Estimates, from a fitted model

# ML-estimated elastic stiffness constant C12 [GPa]
Fe₁.₇₂Ni₂.₂₈: 134
CsPrF₄: 29.6
Al67Cu4.22W28.78: 102
K₂Pt₄O₉: 91
HoNi₂B₂Si: 121
F: 3.57
K4FeF6: 24.3
YZn₃N₃: 98
Ni16Fe6Si7: 165
SrHRuBr₄: 17.0
ZrMn₈Ni₄: 62
TiNbMo: 133
Cs₂SBr₆: 9.7
PbMg0.44Nb0.56O3: 81
AgHgBr₂: 17.7
PrTl: 49.8